Machine-learning estimates, not calculations

* tetragonal YSi$_{2}$(103) on top of orthorhombic K$_{2}$PtS$_{2}$(011): ML-estimated r2SCAN+rVV10 (remark: this method failed a lab check: work of separation) interface separation energy 0.4 J m⁻²
* TaN(10-11) [P-6m2] on top of orthorhombic Cu$_{2}$GeTe$_{3}$(010): ML-estimated r2SCAN+rVV10 interface separation energy 2.4 J m⁻²
* tetragonal TaP(001) on top of orthorhombic LiC(101): ML-estimated r2SCAN+rVV10 (remark: this method failed a lab check: work of separation) interface separation energy 3.16 J m⁻²
* Pm-3m NbIr3(111) on P6/mmm YB2(10-11): ML-estimated r2SCAN+rVV10 interface separation energy 3.94 J m⁻²
* P63/mmc Mg(0001) on P213 PdGa(110): ML-estimated r2SCAN+rVV10 interface separation energy 2.36 J m⁻²
* cubic ZnSe(110) on top of tetragonal Bi$_{2}$O$_{2}$Se(112): ML-estimated r2SCAN+rVV10 interface separation energy 0.51 J m⁻²
* hexagonal Ta$_{5}$N$_{6}$(0001) on top of cubic YbHg(100): ML-estimated r2SCAN+rVV10 interface separation energy 2.34 J m⁻²
* cubic RbBr(110) on top of tetragonal MgSiAs$_{2}$(110): ML-estimated r2SCAN+rVV10 interface separation energy 0.34 J m⁻²
* tetragonal CuAl$_{2}$(101) on top of β-Co(110): ML-estimated r2SCAN+rVV10 interface separation energy 3.73 J m⁻²
* cubic TmAu(111) on top of orthorhombic CaNb$_{2}$O$_{4}$(010): ML-estimated r2SCAN+rVV10 (remark: this method failed a lab check: work of separation) interface separation energy 1.59 J m⁻²
* tetragonal TaP(001) on top of B1 MgO(100): ML-estimated r2SCAN+rVV10 (remark: this method failed a lab check: work of separation) interface separation energy 1.16 J m⁻²
* P41212 Ti5Si4(101) on P3221 CaIr2P2(10-10): ML-estimated r2SCAN+rVV10 (remark: this method failed a lab check: work of separation) interface separation energy 2.62 J m⁻²
* C2/m MnPS3(001) on P-3c1 Mg4Nb2O9(0001): ML-estimated r2SCAN+rVV10 interface separation energy 0.42 J m⁻²
* cubic CoSi$_{2}$(110) on top of cubic YZn(110): ML-estimated r2SCAN+rVV10 interface separation energy 3.01 J m⁻²
* TiAl3-type NbGa$_{3}$(112) on top of α-Bi$_{2}$Ti$_{4}$O$_{11}$(100): ML-estimated r2SCAN+rVV10 (remark: this method failed a lab check: work of separation) interface separation energy 0.54 J m⁻²
* monoclinic Ir$_{4}$Si$_{5}$(100) on top of SiC(111)A [F-43m]: ML-estimated r2SCAN+rVV10 (remark: this method failed a lab check: work of separation) interface separation energy 3.36 J m⁻²
* Pnma FeB(001) on I4/mmm Pt2Si(112): ML-estimated r2SCAN+rVV10 interface separation energy 2.83 J m⁻²
* P21/m HfTe3(001) on Pnma Sr3GeO(100): ML-estimated r2SCAN+rVV10 (remark: this method failed a lab check: work of separation) interface separation energy 1.16 J m⁻²
* Pt(111) on MoO2(100) (tugarinovite structure): ML-estimated r2SCAN+rVV10 (remark: this method has passed no lab check, and failed one on pairs that react) work of interfacial separation per unit area 1.63 J m⁻²
* B1 HoS(100) on top of cubic ZrRu(110): ML-estimated r2SCAN+rVV10 interface separation energy 2.15 J m⁻²
* I4/mmm HfH2(101) on I-42d MgGeP2(001): ML-estimated r2SCAN+rVV10 (remark: this method failed a lab check: work of separation) interface separation energy 2.19 J m⁻²
* NiSi(210) covered by Rh(111): ML-estimated r2SCAN+rVV10 (remark: this method has passed no lab check, and failed one on pairs that react) work of interfacial separation per unit area 4.21 J m⁻²
* wurtz-stannite Cu$_{2}$MgSiSe$_{4}$(010) on top of cotunnite-type BaH$_{2}$(001): ML-estimated r2SCAN+rVV10 interface separation energy 0.98 J m⁻²
* cubic SiGe(110) on top of cubic SnTe(110): ML-estimated r2SCAN+rVV10 interface separation energy 1 J m⁻²